Estimates for ideal, clean interfaces

a Na₂O(111) [Fm3̄m]/Te(101̄0) [P3₁21] stack was studied in ML-r²SCAN+rVV10, where its work of separation equals 0.29 J m-2.

Cmcm TaB(010) on I4/m Ti4O5(101) was studied in ML-r²SCAN+rVV10, where its work of separation equals 4.43 J m-2.

Within ML-r²SCAN+rVV10, a HfMo₂(100) [Fd3̄m]/AgCl(100) [Fm3̄m] stack (remark: this method failed a lab check: work of separation) is found to have a work of separation of 2.92 J m-2.

Within ML-r²SCAN+rVV10, a Ti₂GaN(0001) [P6₃/mmc]/La₂O₃(0001) [P3̄m1] stack (remark: this method failed a lab check: work of separation) is found to have a work of separation of 2.24 J m-2.

a LaRhO₃(001) [Pnma]/InF₃(011̄2) [R3̄c] stack was studied in ML-r²SCAN+rVV10, where its work of separation equals 1.85 J m-2.

Within ML-r²SCAN+rVV10, a BeTe(111)A [F4̄3m]/CuBr(111)A [F4̄3m] stack is found to have a work of separation of 1.15 J m-2.

Cu(111)/ruthenium diboride-type RuB₂(210) was studied in ML-r²SCAN+rVV10 (remark: this method has passed no lab check, and failed one on pairs that react), where its work of separation equals 3.05 J m-2.

a W(100) [Pm3̄n]/BaHBr(001) [P4/nmm] stack was studied in ML-r²SCAN+rVV10 (remark: this method failed a lab check: work of separation), where its work of separation equals 0.7 J m-2.

Within ML-r²SCAN+rVV10, an Ir(111) [Fm3̄m]/FeAl₃Si₂(110) [Pbcn] stack is found to have a work of separation of 4.87 J m-2.

I-42d ZnSiAs2(110) on Pnma Sb2S3(100) was studied in ML-r²SCAN+rVV10, where its work of separation equals 0.36 J m-2.

Within ML-r²SCAN+rVV10, a Ni₃C(112̄3) [R3̄c]/W(100) [Pm3̄n] stack is found to have a work of separation of 5.51 J m-2.

a Ti₈C₅(011̄2) [R3̄m]/AcOCl(001) [P4/nmm] stack was studied in ML-r²SCAN+rVV10 (remark: this method failed a lab check: work of separation), where its work of separation equals 0.54 J m-2.

a LaZn(111) [Pm3̄m]/Co₂Si(001) [Pnma] stack was studied in ML-r²SCAN+rVV10, where its work of separation equals 3.01 J m-2.

Within ML-r²SCAN+rVV10, Zr(0001)/C40-type TaSi₂(112̄1) (remark: this method has passed no lab check, and failed one on pairs that react) is found to have a work of separation of 4.11 J m-2.

Within ML-r²SCAN+rVV10, a HoTl(111) [Pm3̄m]/Hf₂Ge(112) [I4/mcm] stack is found to have a work of separation of 3.02 J m-2.

Within ML-r²SCAN+rVV10, a NiSb₂(101) [Pnnm]/BaAl₂O₄(0001) [P6₃22] stack (remark: this method failed a lab check: work of separation) is found to have a work of separation of 0.58 J m-2.